ML-r2SCAN gives Mn and Ga on each other's sites in MgMnGa2O6 (R3) (charge: 0) a formation energy of a close antisite pair of 0.8 eV.

ML-r2SCAN+rVV10 gives amorphous Zn0.44Sn0.36Si0.12Ga0.08Ox (remark: a learned potential made the glass) a tensile modulus of 107 GPa.

ML-r2SCAN+U gives copper nickel fluoride (CuNiF4) (P2_1/c) (for T = 300 K) a kL (no isotope scattering) of 7 W/(m·K).

ML-r2SCAN predicts that Ta2V4Si3C3 (C2/c) has an E_f of -0.6 eV atom⁻¹.

ML-r2SCAN+rVV10 gives the (103) surface of CaAl4 (I4/mmm) a work function φ of 4.0 eV.

ML-r2SCAN predicts that silver phosphide (Ag8P) (I4/mmm) has an estimated Eg of 0.0 eV.

ML-r2SCAN+rVV10 with HSE06 band edges predicts that a film of RuAl2 (001) on Cs2PbCl6 (110) has a band offset VBM(film) − VBM(substrate) of 2.5 eV.

ML-r2SCAN predicts that CaV2O6 (Fdd2) has a static dielectric constant ε0 of 9.

ML-r2SCAN predicts that AuPtInAlHf6 (P2_1/c) has an E_f of -0.5 eV atom⁻¹.

ML-r2SCAN+rVV10 gives GeS monolayer/TaSe2 an unrelaxed work of separation W_sep of 0.3 J/m2.

ML-r2SCAN gives NdBi2O4Cl (P-1) a static dielectric constant ε0 of 27.

ML-r2SCAN+rVV10 on a learned potential's paths predicts that Mg vacancy hopping in magnesium selenide (MgSe) (P6_3mc) (ion charge: 2, path: the easiest) has a migration barrier Em of 0.7 eV.

ML-r2SCAN with HSE06 band edges predicts that Al on Si's site in CuSi2P3 (Cc) (remark: further charges may be stable) has a (0/-) level relative to the valence band maximum of 0.0 eV.

ML-r2SCAN with HSE06's shift predicts that amorphous Al65Ta28Sc7 oxide (remark: a learned potential made the glass; this method failed a lab check) has an estimated Tauc gap of 5.0 eV.

ML-r2SCAN predicts that the interface between crystalline Hf3TiN4 and HfO2, interfacial oxygen 2 nm⁻² (remark: a learned potential made the glass; this method failed a lab check) has a WF_eff of 3.7 eV.

ML-r2SCAN with HSE06 band edges gives W2B on Si(001), with segregated Li (remark: this method failed a lab check) a φBn of 0.4 eV.